Estimated by a model fitted to DFT

ML-predicted r2SCAN run on 4H-SiC, In_Si–V_Si complex [-2] finished: migration barrier = 3.72 eV